| Compound | Symmetry | Functional | Permittivity at 633 nm (ε1) |
|---|---|---|---|
| Sc10Al3In2Ga8Rh8 | R3m | ML-r2SCAN meta-GGA | 6 |